Estimated by a model fitted to DFT

Within ML-predicted r2SCAN+rVV10, a tetragonal tungsten disilicide (101)/CsCl-type SmRh(111) junction is found to have a W_sep of 3.71 J/m^2. a L12 ThRh3(110)/orthorhombic YGe(001) junction was studied in ML-predicted r2SCAN+rVV10, where its W_sep equals 4.02 J/m^2. Within ML-predicted r2SCAN+rVV10, C2/c LuNbO4(110) on Pmn21 AgCd2GaS4(100) is found to have a W_sep of 0.91 J/m^2. Within ML-predicted r2SCAN+rVV10, a bcc lithium(110)/tetragonal dimolybdenum boride (001) junction is found to have a W_sep of 2.33 J/m^2. Within ML-predicted r2SCAN+rVV10, Pm-3m Ni3Si(111) on Pm-3n Nb3Sn(111) is found to have a W_sep of 3.76 J/m^2. a tetragonal cobalt distannide (100)/cubic gallium arsenide (110) junction was studied in ML-predicted r2SCAN+rVV10 (remark: this method failed a lab check: work of separation), where its W_sep equals 0.82 J/m^2. Within ML-predicted r2SCAN+rVV10, a rhombohedral KTbS2(10-11)/titanium dioxide (100) (P4_2/mnm) junction is found to have a W_sep of 0.4 J/m^2. an α-Ta(110)/trigonal strontium metaantimonate (10-12) junction was studied in ML-predicted r2SCAN+rVV10 (remark: this method failed a lab check: work of separation), where its W_sep equals 3.18 J/m^2.